Estimated by a model fitted to DFT

surrogate HSE06 run on monoclinic HfO2, Cu_i-Cu_i pair finished: stabilization energy of the pair in Cu_i(+1) + Cu_i(+2) → Cu_i–Cu_i(+3) = -0.09 eV